Predictions of a model fitted to DFT for possibly hypothetical materials (not calculations):

Formula, Symmetry, System, Method, Result
TiAl2Cr3Fe14Ge2C2, R3, (11-20) surface, ML-RPBE, E_ads(C) from RPBE 1.24 eV
Cu2IrPt, I4/mmm, (112) surface, ML-RPBE, E_ads(O) from RPBE 0.66 eV
CuO2N3, Cmcm, (110) surface, an ML model of the study of adsorption in HSE06+D4 (starting from r²SCAN+rVV10's structures), HSE06-D4 adsorption energy of CO -0.32 eV
Mg2RhCu2, R-3m, (10-17) surface, ML-RPBE, E_ads(H) from RPBE -0.49 eV
CsTi3Bi3, I4/m, (110) surface, ML-r2SCAN meta-GGA, O adsorption energy (r2SCAN) -1.76 eV
TiGe3N5, R3m, (11-20) surface, ML-RPBE, E_ads(H) from RPBE -0.95 eV
TiSe2, C2/m, (101) surface, ML-RPBE, E_ads(H) from RPBE 0.36 eV
Sn3CuY2, Fmmm, (100) surface, ML-RPBE, E_ads(Cl) from RPBE -2.08 eV
In3AuY8, P63mc, (11-20) surface, ML-RPBE, E_ads(O) from RPBE -3.52 eV
Na7AgSi8O8N8, P1, (10-2) surface, an ML model of the study of adsorption in HSE06 (starting from r²SCAN's structures), OH adsorption energy (HSE06) 0.16 eV
Sr6Ti6Fe3Rh2Au2, Cm, (11-2) surface, an ML model of the study of adsorption in HSE06 (starting from r²SCAN's structures), H2O adsorption energy (HSE06) -0.86 eV
RhPt4Cu3, I4mm, (100) surface, ML-r2SCAN meta-GGA, *H2O adsorption energy ΔE from r2SCAN -0.57 eV
ScCoO3, C2/m, (100) surface, an ML model of the study of adsorption in HSE06 (starting from r²SCAN's structures), ΔE_F* (HSE06) 1.66 eV
In3HfSc2, P4/mmm, (001) surface, ML-r2SCAN meta-GGA, *OH adsorption energy ΔE from r2SCAN -2.42 eV
Si8Ni2Ge4RuRh9, P1, (001) surface, ML-RPBE, E_ads(H) from RPBE -0.16 eV
PtAgInZnZr2, P-3m1, (10-10) surface, an ML model of the study of adsorption in HSE06 (starting from r²SCAN's structures), ΔE_H* (HSE06) -0.88 eV
BaNi2P4, Fddd, (133) surface, ML-RPBE, E_ads(N) from RPBE 0.47 eV
Co9Nb2Sc, Pmm2, (001) surface, "ML-BEEF-vdW, on RPBE's structures", "ΔE_ads of H* (DFT, BEEF-vdW) -0.68 eV"
Fe5N3, I4/mcm, (213) surface, ML-r2SCAN meta-GGA, N adsorption energy (r2SCAN) -0.04 eV
AlPt2Sr, P4/mmm, (111) surface, ML-RPBE, E_ads(S) from RPBE -1.57 eV
Sn2CoS4, C2/m, (100) surface, ML-RPBE, E_ads(N) from RPBE 1.98 eV
GdErSbCl2, P4/mmm, (001) surface, ML-r2SCAN meta-GGA, *H2O adsorption energy ΔE from r2SCAN -0.84 eV
Ir2LaBa4LiO12, R-3m, (0001) surface, an ML model of the study of adsorption in HSE06+D4 (starting from r²SCAN's structures), HSE06-D4 adsorption energy of H2O -0.83 eV
Ni2MgPbSe4, I-4, (110) surface, ML-RPBE, energy of adsorption of OH (GGA-RPBE) 0.23 eV
KLaMn2Sb2S6, Pmn21, (120) surface, an ML model of the study of adsorption in HSE06 (starting from r²SCAN+rVV10's structures), CO adsorption energy (HSE06) -0.39 eV
BaPt4Cu, P-6m2, (20-23) surface, ML-r2SCAN meta-GGA, *H2O adsorption energy ΔE from r2SCAN -0.88 eV
TiIr3Al2, P-3m1, (11-20) surface, an ML model of the study of adsorption in HSE06+D4 (starting from r²SCAN's structures), "H* adsorption energy ΔE_ads (hybrid DFT, HSE06+D4) -1.02 eV"
CsScSe2, R-3m, (01-15) surface, an ML model of the study of adsorption in HSE06+D4 (starting from r²SCAN+rVV10's structures), "H* adsorption energy ΔE_ads (hybrid DFT, HSE06+D4) 1.13 eV"
YPt8B2, I4/m, (100) surface, ML-RPBE, E_ads(S) from RPBE -1.46 eV
CoB2, P6/mmm, (10-11) surface, ML-r2SCAN meta-GGA, H adsorption energy (r2SCAN) -0.39 eV
BeGaC, F-43m, (111) surface, an ML model of the study of adsorption in HSE06 (starting from r²SCAN+rVV10's structures), ΔE_Cl* (HSE06) -1.41 eV
Ir3DyB, Pm-3m, (211) surface, ML-RPBE, E_ads(N) from RPBE -0.95 eV